Rough figures, taken from calculations and perturbed at random

compound & case & functional & remark & result \\
\hline
hafnon (hafnium silicate) & vacancy-F pair ($\mathrm{V_{O}}$–$\mathrm{F_{O}}$) & approximate HSE06 & the host may rearrange around F_O(-1) & binding energy of the complex ($\mathrm{F_{O}}^{-}$ + $\mathrm{V_{O}}^{-}$ -> ($\mathrm{F_{O}}$–$\mathrm{V_{O}}$)$^{2-}$, > 0 is attractive) 0.53 eV \\
diamond (carbon) & P-As pair ($\mathrm{P_{C}}$–$\mathrm{As_{C}}$) & approximate HSE06 & As_C–P_C(0) has rearranged away from the named sites; the host may rearrange around As_C–P_C(0) & binding energy of the complex (neutral pair from neutral constituents, > 0 is attractive) 1.31 eV \\